Estimated by a model fitted to DFT

compound	theory	remark	work of separation [J/m²]
Imma Ca3GeO(121) on P-3m1 MgBr2(0001)	ML-predicted r²SCAN+rVV10	-	0.4
Fm-3m PtSn2(111) on I41md NbAs(001)	ML-predicted r²SCAN+rVV10	-	2.69
ThCl<sub>4</sub>(100) on top of Cu<sub>3</sub>NbS<sub>4</sub>(110)	ML-predicted r²SCAN+rVV10	-	0.46
B<sub>2</sub>O<sub>3</sub>(01-11) on top of hexagonal BN(0001)	ML-predicted r²SCAN+rVV10	-	0.3
Mo<sub>3</sub>B<sub>2</sub>(100) on top of AgCl(100)	ML-predicted r²SCAN+rVV10	this method failed a lab check: work of separation	2.43
TmTl(100) on top of TiRu(111)	ML-predicted r²SCAN+rVV10	-	3.78
PtGeSe(010) on top of CaH<sub>2</sub>(011)	ML-predicted r²SCAN+rVV10	-	0.84
Zr(10-11) on top of ZrRh<sub>3</sub>(110)	ML-predicted r²SCAN+rVV10	-	5.33